# Output of a DFT surrogate

With ML-r2SCAN+U, we obtain for the (10-2) surface of FeCo4O5 (space group C2/m) an ionization potential of 4.27 eV.